According to ML-r2SCAN+rVV10, a-Ga₅₁Te₂₉Sb₂₀ (remark: a learned potential made the glass) has a density of 5.58 g/cm³.

At the ML-hybrid DFT (HSE06) level, NaAs (P2₁/c) shows an estimated band gap of 1.21 eV.

At the ML-DFT (r2SCAN) level, Ti4CuAu3 (P4mm) shows a shear modulus of 65 GPa.

At the ML-r2SCAN+rVV10 level, a-SnO₂-Al₂O₃-TiO₂ (20.5 mol% Al₂O₃ and 6 mol% TiO₂, balance SnO₂) (remark: a learned potential made the glass) shows a density of 5.59 g/cm³.

According to ML-DFT (r2SCAN), the (211) surface of PaAl2Si (I4/mmm) has a work function of 3.75 eV.

At the ML-r2SCAN+rVV10 level, Sm₂P₄O₉ (P1̄) shows an energy of formation of -2.61 eV per atom.

According to ML-DFT (r2SCAN), a-PbO-SiO₂-Al₂O₃ (28.3 mol% SiO₂ and 8.7 mol% Al₂O₃, balance PbO) (remark: a learned potential made the glass) has a static dielectric constant of 14.3.

At the ML-DFT (r2SCAN) level, Hf(CO3)2 (P-3) shows a mean lattice thermal conductivity with one isotope of each element at 300 K by the Boltzmann equation in r2SCAN of 2.24 W/(m K).